{"formula": "thallium yttrium manganese selenide TlYMnSe3", "sg": "Cmcm", "xc": "ML-r²SCAN+rVV10 shifted to the HSE06 gap", "birefringence at a wavelength of 589 nm": 0.166}
{"formula": "calcium gallium germanide Ca5GaGe2", "sg": "I4/mcm", "xc": "ML-DFT-r2SCAN", "C11 [GPa]": 76}